At the ML-r2SCAN level, Be/Pd site exchange in PdBe (Pm$\bar{3}$m) (charge: 0) shows a swap energy ΔE$_{swap}$ for two nearby atoms of 2.26 eV.

According to ML-r2SCAN, Ge/Ba site exchange in Ba$_2$CdGe$_3$ (Fmmm) (charge: 0) has a swap energy ΔE$_{swap}$ for two nearby atoms of 3.46 eV.

At the ML-r2SCAN level, Ga/Cd site exchange in Cd$_6$GaO$_8$ (Fm$\bar{3}$m) (charge: 0) shows a swap energy ΔE$_{swap}$ for two nearby atoms of 0.77 eV.

At the ML-r2SCAN level, Ag/In site exchange in YAg$_2$In (Fm$\bar{3}$m) (charge: 0) shows a swap energy ΔE$_{swap}$ for two nearby atoms of 0.88 eV.

At the ML-r2SCAN level, Ni/Pt site exchange in Ni$_3$PtGe$_4$ (P2$_1$/m) (charge: 0) shows a swap energy ΔE$_{swap}$ for two nearby atoms of 0.13 eV.

At the ML-r2SCAN level, Au/Ni site exchange in NiAuTe$_4$ (P2/m) (charge: 0) shows a swap energy ΔE$_{swap}$ for two nearby atoms of 0.77 eV.

According to ML-r²SCAN+rVV10, Bi/Sc site exchange in ScBi$_3$ (Pm$\bar{3}$m) (charge: 0) has a swap energy ΔE$_{swap}$ for two nearby atoms of 1.61 eV.

At the ML-r2SCAN level, Ag/Ge site exchange in Sr$_2$AgGe$_3$ (Fmmm) (charge: 0) shows a swap energy ΔE$_{swap}$ for two nearby atoms of 0.81 eV.

According to ML-r2SCAN, Pd and Pt on each other's sites in Zr6PdPt (I4/mmm) (charge: 0) has a swap energy ΔE$_{swap}$ for two nearby atoms of -0.09 eV.

At the ML-r2SCAN level, Pb/Ge site exchange in PbGe$_5$O$_{12}$ (P$\bar{3}$1m) (charge: 0) shows a swap energy ΔE$_{swap}$ for two nearby atoms of 3.21 eV.

According to ML-r2SCAN, Ge and Hf on each other's sites in HfGe2 (Cmcm) (charge: 0) has a swap energy ΔE$_{swap}$ for two nearby atoms of 3.21 eV.

At the ML-r2SCAN level, Sc/Y site exchange in LaYSc$_4$ (Cmcm) (charge: 0) shows a swap energy ΔE$_{swap}$ for two nearby atoms of 0.02 eV.

According to ML-r2SCAN, Mg and Ge on each other's sites in Mg6Sc2Ge5O19 (P-1) (charge: 0) has a swap energy ΔE$_{swap}$ for two nearby atoms of 2.07 eV.

At the ML-r2SCAN level, Al and Cr on each other's sites in CrFe4Al3 (P4/mmm) (charge: 0) shows a swap energy ΔE$_{swap}$ for two nearby atoms of -0.03 eV.

According to ML-r2SCAN, Ga/Pt site exchange in CuPtGa (P$\bar{6}$2c) (charge: 0) has a swap energy ΔE$_{swap}$ for two nearby atoms of 1.22 eV.

According to ML-r2SCAN, Ag/Bi site exchange in AgBiMo$_2$O$_8$ (I$\bar{4}$) (charge: 0) has a swap energy ΔE$_{swap}$ for two nearby atoms of 0.47 eV.

According to ML-r2SCAN, W/Nd site exchange in Nd$_6$WO$_{12}$ (R$\bar{3}$) (charge: 0) has a swap energy ΔE$_{swap}$ for two nearby atoms of 2.68 eV.

At the ML-r2SCAN level, Fe/C site exchange in Fe$_5$Pt$_3$C (P4/mmm) (charge: 0) shows a swap energy ΔE$_{swap}$ for two nearby atoms of 2.86 eV.

According to ML-r2SCAN, B/Mo site exchange in LaMoBO$_6$ (P2$_1$/c) (charge: 0) has a swap energy ΔE$_{swap}$ for two nearby atoms of 2.62 eV.

According to ML-r2SCAN, Zn/Ge site exchange in Zn$_2$GeSe$_3$ (Imm2) (charge: 0) has a swap energy ΔE$_{swap}$ for two nearby atoms of 0.09 eV.

At the ML-r2SCAN level, Ir/Si site exchange in SrIr$_2$Si$_2$ (P4/nmm) (charge: 0) shows a swap energy ΔE$_{swap}$ for two nearby atoms of 2.03 eV.

According to ML-r2SCAN, La/K site exchange in KLaO$_2$ (R$\bar{3}$m) (charge: 0) has a swap energy ΔE$_{swap}$ for two nearby atoms of 1.60 eV.

According to ML-r²SCAN+rVV10, Ti and Rh on each other's sites in TiRh3Zn2 (Cmmm) (charge: 0) has a swap energy ΔE$_{swap}$ for two nearby atoms of 1.84 eV.

At the ML-r2SCAN level, Ti/Y site exchange in YTiSbO$_6$ (Cm) (charge: 0) shows a swap energy ΔE$_{swap}$ for two nearby atoms of 2.01 eV.